These calculated values have been blurred a little, so none is exact.

The approximate r2SCAN functional places the 2D migration barrier in the (0 0 1) plane for sulfur diffusing interstitially in hexagonal BN (neutral charge state) at 0.05 eV.
For vanadium diffusing interstitially in monoclinic HfO2 (2+ charge state, unpaired electrons: 3), the Em along [1 0 1] at the approximate HSE06 level of theory is 2.68 eV.
The approximate r2SCAN data give the migration barrier for 3D percolation for Fe migration by the interstitial mechanism in TiO2 (I41/amd, anatase, charge +3, unpaired electrons: 5) as about 0.88 eV.
For the migration barrier for 3D percolation for copper diffusing interstitially in zinc-blende BAs (1+ charge state), the approximate r2SCAN value is about 1.63 eV.
The approximate HSE06 prediction for the migration barrier for 3D percolation of nickel diffusing interstitially in zinc-blende BAs (neutral charge state) is about 0.45 eV.
As for Si migration by the interstitial mechanism in GaP (F-43m, zinc-blende, charge +2), the migration barrier for 3D percolation with approximate r2SCAN comes out at 0.8 eV.
Approximate HSE06 | gallium diffusing interstitially in 4H-SiC (1+ charge state) | 2D migration barrier in the (0 0 1) plane | about 2.02 eV
Approximate r2SCAN puts the migration barrier for 3D percolation for In migration by the interstitial mechanism in Y3Al5O12 (Ia-3d, garnet, charge +3) at 1.77 eV.
